Task: estimate the ML-r2SCAN+rVV10 result for the RuAl (110)/ZrS3 monolayer junction.
Answer: unrelaxed work of separation 3.3 J/m²